# Predictions of a model fitted to DFT for materials that may not exist (not calculations)

Task: estimate the ML-DFT (r2SCAN) result for gadolinium nickel phosphide (GdNiP) (P6₃/mmc, No. 194).
Answer: intraband plasma energy at the r2SCAN level 3.33 eV